Surrogate-model predictions for real and hypothetical materials:

With ML-r2SCAN+rVV10 with HSE06 band edges, we obtain for Pd(001) on Ta2O5(100) (B-type pentoxide structure) an electron barrier of 1.1 eV.
With ML-DFT (r2SCAN), we obtain for paired Fe-on-Si and Si-on-Fe antisites in Fe5Si3 (Cccm) (charge: 0) an energy to exchange two nearby atoms of 1.2 eV.
Calculations on melt-quenched amorphous germanium-silicon-arsenic-tellurium (20 at.% Ge, 17 at.% Si, 22 at.% As and 41 at.% Te) with ML-DFT (r2SCAN) (remark: a learned potential made the glass) yield a static dielectric constant of 17.
Calculations on melt-quenched amorphous Hf-Si-Ta-Y-O (cation ratio Hf:Si:Ta:Y = 63:15:14:8) with ML-DFT (r2SCAN) (remark: a learned potential made the glass) yield a static dielectric constant of 16.
With ML-r2SCAN+rVV10, we obtain for zinc blende-type BAs(110) with an Os(0001) overlayer (remark: this method failed a lab check) a work of separation of 3.0 J/m².
Calculations on amorphous lanthanum-indium (79 at.% La and 21 at.% In) with ML-r2SCAN+rVV10 (remark: a learned potential made the glass) yield a density of 6.2 g/cm³.
With an ML model of the study of adsorption in HSE06+D4 (starting from r2SCAN+rVV10's structures), we obtain for a (110)-oriented surface of Cu2CaSnS4 (I-42m) an adsorption energy of H by HSE06+D4 of 0.0 eV.
Calculations on yttrium indium oxide (P63cm) with ML-hybrid DFT (HSE06) yield an electronic permittivity of 3.8.
Calculations on a (210)-oriented surface of TiRhGa (Pnma) with an ML model of the study of adsorption in HSE06 (starting from r2SCAN's structures) yield an adsorption energy of O by HSE06 of -1.5 eV.
Calculations on a (100)-oriented surface of Y4GaN5 (Cmc21) (from the bulk band edges) with ML-hybrid DFT (HSE06) yield an ionization energy of 3.9 eV.
Calculations on AcPt2In (Pnma) with ML-DFT (r2SCAN) yield a plasma frequency of 3.2 eV.
Calculations on Hf2Sn4Ta2O13 (C2221) with ML-DFT (r2SCAN) yield a bulk modulus of 119 GPa.
With ML-DFT (r2SCAN), we obtain for neodymium oxytungstate (C2/c) a hole mass of 2.6 m_e.
Calculations on crystalline NbRu on a-HfSiO4, with 7 interfacial O atoms per nm² with ML-DFT (r2SCAN) (remark: a learned potential made the glass) yield a unrelaxed work of separation of 1.7 J/m².
With ML-hybrid DFT (HSE06), we obtain for MgTa2N4 (I-42d) a predicted band gap of 2.2 eV.
With ML-r2SCAN+U and PBEsol+U, we obtain for La2CoErO6 (P-1) a static dielectric constant of 26.
With ML-DFT (r2SCAN), we obtain for IrAl6 (P21212) (remark: without LO-TO splitting) a highest zone-center phonon frequency of 437 cm-1.
Calculations on Sr2CoCuSn4 (Amm2) with ML-DFT (r2SCAN) yield a plasma frequency of 2.8 eV.
Calculations on hexagonal Co(10-11)/orthorhombic LaFeO3(100) with ML-r2SCAN+rVV10 with HSE06 band edges (remark: this method failed a lab check) yield an electron barrier of 1.2 eV.
With ML-DFT (r2SCAN), we obtain for Ba2NiSi2O7 (C2/c) a formation energy of -2.9 eV/atom.
Calculations on CrAsTe (P213) with ML-HSEsol yield a static dielectric constant of 18.
With ML-DFT (r2SCAN), we obtain for Ir2Ga9 (P21/c) a plasma frequency of 2.9 eV.
Calculations on AlP(001) contacted by HfRh with ML-DFT (r2SCAN) yield an interface energy of 0.5 J/m².
With ML-r2SCAN+rVV10, we obtain for BrTh3N7H2 (P21/c) a predicted band gap of 2.2 eV.